Machine-learning estimates, not calculations

Compound	Space group	Case	Method	Result
monoclinic hafnium oxide	-	K–F defect pair (K<sub>i</sub>–F<sub>i</sub>)	estimated hybrid DFT (HSE06)	binding energy (positive if they attract) (F_i(-1) + K_i(+1) → F_i–K_i(0)) 0.68 eV
gallium nitride	-	W–Ge defect pair (WGa–GeGa)	ML-predicted hybrid DFT (HSE06)	binding energy (positive if they attract) (Fermi level at the conduction band's bottom) 0.05 eV
β-Ga2O3	C2/m	Y on Ga's site next to a vacancy of O	ML-estimated hybrid DFT (HSE06)	binding energy (positive if they attract) (Y_Ga(0) + v_O(+2) → Y_Ga–v_O(+2)) 0.21 eV
beta-silicon nitride	P6<sub>3</sub>/m	Re–Ge defect pair (ReSi–GeSi)	ML-predicted hybrid DFT (HSE06)	binding energy (positive if they attract) (Fermi level at the valence band's top) -0.06 eV
ZnTe	F-43m	N on Te's site next to Ni on Zn's site	ML-hybrid DFT (HSE06)	binding energy (positive if they attract) (N_Te(-1) + Ni_Zn(0) → N_Te–Ni_Zn(-1)) 0.12 eV
cubic diamond (carbon)	-	Mn–F defect pair (Mn<sub>i</sub>–F<sub>i</sub>)	ML-hybrid DFT (HSE06)	binding energy (positive if they attract) (F_i(-1) + Mn_i(+2) → F_i–Mn_i(+1)) 3.01 eV
HfZrO4	Pc	Ge on Zr's site next to Na on Zr's site, an ordered alloy	ML-predicted hybrid DFT (HSE06)	binding energy (positive if they attract) (Fermi level at the conduction band's bottom) -0.54 eV
alpha-alumina	R-3c	K–C defect pair (K<sub>i</sub>–C<sub>Al</sub>)	surrogate hybrid DFT (HSE06)	binding energy (positive if they attract) (C_Al(-1) + K_i(+1) → C_Al–K_i(0)) 1.55 eV